ML estimates.

When barium tetrafluoroborate in C2/m, no. 12 is calculated with ML-hybrid DFT (HSE06), the predicted band gap is 10.36 eV. We ran ML-hybrid DFT (HSE06) on S₁₈H₂₀Ra₂F₆CrN₁₂Sb in P1̄, no. 2 and found that its predicted band gap is 3.17 eV. When BiZr4Te3 in Pmmn is calculated with ML-hybrid DFT (HSE06), the predicted band gap is 0.00 eV. When Zr₂AgH₆RuCl₄ in P1, no. 1 is calculated with ML-hybrid DFT (HSE06), the predicted band gap is 0.47 eV. We ran ML-HSE06 with spin-orbit coupling on Ag₂HgSnTeS₃ in Cm, no. 8 and found that its predicted band gap is 0.58 eV. When In36TcTe18Se17 in P3m1 is calculated with ML-hybrid DFT (HSE06), the predicted band gap is 0.93 eV. We ran ML-hybrid DFT (HSE06) on Ba₄Cu₇AgSn₄Te₁₆ in Pccm, no. 49 and found that its predicted band gap is 0.92 eV. We ran ML-DD-r2SCANH with spin-orbit coupling on NbO₂At in Ama2, no. 40 and found that its predicted band gap is 1.19 eV. When Ca₃Te₂Se in R3̄m, no. 166 is calculated with ML-DD-r2SCANH with spin-orbit coupling, the predicted band gap is 2.69 eV. When CsRbTeF6 in P3 is calculated with ML-hybrid DFT (HSE06), the predicted band gap is 6.22 eV. We ran ML-GW (G0W0 from r2SCAN) on calcium dioxide in I4/mmm, no. 139 and found that its predicted band gap is 6.36 eV. When CoZrCl₆ in C2/c, no. 15 is calculated with ML-hybrid DFT (HSE06), the predicted band gap is 3.94 eV. When LaCr3(BO3)4 in R32 is calculated with ML-hybrid DFT (HSE06), the predicted band gap is 4.78 eV. When Cs₂NiS₂ in P4, no. 75 is calculated with ML-hybrid DFT (HSE06), the predicted band gap is 2.59 eV. When cadmium zirconate in R3c, no. 161 is calculated with ML-hybrid DFT (HSE06), the predicted band gap is 4.49 eV. We ran ML-hybrid DFT (HSE06) on K₂AgAsCl₆ in R3̄, no. 148 and found that its predicted band gap is 2.44 eV. We ran ML-hybrid DFT (HSE06) on Cs₃AsSe₃ in P2₁3, no. 198 and found that its predicted band gap is 3.04 eV. We ran ML-hybrid DFT (HSE06) on Mg₃Al₂Sn₃ in P2/m, no. 10 and found that its predicted band gap is 0.00 eV. We ran ML-hybrid DFT (HSE06) on SrMg₂Be₃F₁₂ in P3̄m1, no. 164 and found that its predicted band gap is 9.75 eV. When Sc₂Nb₂Cu₂Ag₂S₉ in Pnma, no. 62 is calculated with ML-hybrid DFT (HSE06), the predicted band gap is 1.19 eV. We ran ML-hybrid DFT (HSE06) on LiBiS2 in Cmme and found that its predicted band gap is 1.51 eV. We ran ML-hybrid DFT (HSE06) on SrBe₂Si₃P₂N₄ in P3m1, no. 156 and found that its predicted band gap is 2.10 eV. We ran ML-GW (G0W0 from r2SCAN) on K₃TlHo₂S₆ in C2/m, no. 12 (remark: 4f levels left out) and found that its predicted band gap is 2.56 eV. We ran ML-hybrid DFT (HSE06) on Na4Ca(N2)5 in I4/m and found that its predicted band gap is 0.36 eV.